Surrogate-model predictions for materials that may not exist (not simulated directly)

## CaAgP (space group P6̄2m)
ML-r2SCAN results
αV/3 at 300 K: 16.8 ppm/K

## Cs₃BiO₄ (space group Pnma)
ML-r2SCAN results
αV/3 at 300 K: 25.0 ppm/K

## CdGa3SiP5 (space group Pmc21)
ML-r2SCAN results
αV/3 at 300 K: 5.6 ppm/K

## Sc₂₁Ni₂Sn₆Os₄ (space group C2/m)
ML-r2SCAN, quasi-harmonic to first order results
αV/3 at 300 K (r2SCAN): 9.8 ppm/K

## Ca4BeS5 (space group P3m1)
ML-r2SCAN, quasi-harmonic to first order results
αV/3 at 300 K (r2SCAN): 12.2 ppm/K

## Y₆As₂P₃S (space group C2/m)
ML-r2SCAN results
αV/3 at 300 K: 9.6 ppm/K

## Cr4In6RuPt28W (space group P2/m)
ML-r2SCAN results
αV/3 at 300 K: 9.6 ppm/K

## CdBi₆Pt₃PbO₁₄ (space group P1)
ML-r2SCAN results
αV/3 at 300 K: 8.2 ppm/K

## Bi₃BMo₂O₁₂ (space group C2/c)
ML-r2SCAN results
αV/3 at 300 K: 11.4 ppm/K

## RbBaLi₁₁P₁₂ (space group P3)
ML-r2SCAN+rVV10, quasi-harmonic to first order results
αV/3 at 300 K (r2SCAN): 22.2 ppm/K

## BaLa2CuO5 (space group I4/mcm)
ML-r2SCAN, quasi-harmonic to first order results
αV/3 at 300 K (r2SCAN): 13.4 ppm/K

## Cr₂Si (space group I4/mcm)
ML-r2SCAN, quasi-harmonic to first order results
αV/3 at 300 K (r2SCAN): 12.1 ppm/K

## ZrIn₇N₈ (space group Fm3̄m)
ML-r2SCAN results
αV/3 at 300 K: 10.5 ppm/K

## KNa3Li12Si4O16 (space group I4/m)
ML-r2SCAN, quasi-harmonic to first order results
αV/3 at 300 K (r2SCAN): 18.4 ppm/K

## VMn4Al8 (space group I4/mmm)
ML-r2SCAN, quasi-harmonic to first order results
αV/3 at 300 K (r2SCAN): 12.8 ppm/K

## MgCd₂ZnTe₄ (space group I4̄)
ML-r2SCAN+rVV10, quasi-harmonic to first order results
αV/3 at 300 K (r2SCAN): 5.8 ppm/K

## LaAlGeTe4O (space group I41/amd)
ML-r2SCAN, quasi-harmonic to first order results
αV/3 at 300 K (r2SCAN): 13.3 ppm/K

## BaSi (space group Cmcm)
ML-r2SCAN results
αV/3 at 300 K: 14.6 ppm/K

## Ba6Mg23Si (space group Fm-3m)
ML-r2SCAN, quasi-harmonic to first order results
αV/3 at 300 K (r2SCAN): 19.6 ppm/K

## Y₂Ir₂ZnAl (space group P3m1)
ML-r2SCAN, quasi-harmonic to first order results
αV/3 at 300 K (r2SCAN): 10.0 ppm/K

## CsHf₃VIn₂C₁₀ (space group P4/mmm)
ML-r2SCAN results
αV/3 at 300 K: 9.4 ppm/K

## Ca₂Sb₂S₇ (space group Imma)
ML-r2SCAN, quasi-harmonic to first order results
αV/3 at 300 K (r2SCAN): 14.4 ppm/K

## BaRh₂B₂ (space group I4/mmm)
ML-r2SCAN results
αV/3 at 300 K: 8.7 ppm/K

## Ca₂YIrO₆ (space group P2₁/c)
ML-r2SCAN results
αV/3 at 300 K: 7.5 ppm/K